Surrogate-model predictions

Substitutional Ta on the Hf sublattice paired with an extra, interstitial Cu atom in monoclinic HfO2 (P21/c) was studied in ML-estimated HSE06 (remark: shallow levels aren't counted), where its E(+3/+2) − E_VBM equals 2.09 eV.